Properties predicted by machine learning for known or invented materials (not first-principles results)

When amorphous B49Ga27Si24 at 1.887 g/cm³ is calculated with ML-r²SCAN+rVV10 (remark: a learned potential made the glass), the formation energy is 0.3 eV per atom.

We ran ML-r2SCAN on As2MoNSc (space group #11) (remark: without LO-TO splitting) and found that its highest phonon wavenumber at q = 0 (without LO–TO splitting) is 786 1/cm.

When MoSi4Ti (101) (space group #12) is calculated with ML-r2SCAN, the vacuum work function is 4.6 eV.

We ran ML-r²SCAN with HSE06 band edges on a Be-on-Se antisite defect (Be(Se)) in BeMg3Se4 (space group #176) (remark: further charges may be stable) and found that its transition level ε(0/+1) measured from the VBM is 2.4 eV.

We ran ML-r²SCAN with HSE06 band edges on Ag3Sb/AlAs(001) (remark: this method failed a lab check) and found that its n-SBH is 1.2 eV.

We ran ML-r2SCAN on AlNi2Pt9 (space group #123) and found that its plasma frequency is 4.5 eV.

When YSiMgTiOx glass (Y:Si:Mg:Ti = 57:19:17:7) is calculated with an ML model of a learned potential, the density is 4.3 g/cm3.

When monoclinic Nb2O5(100) grown on cubic GeTe(111) is calculated with ML-r²SCAN+rVV10 with HSE06 band edges, the VBO (Nb2O5 relative to GeTe) is -4.2 eV.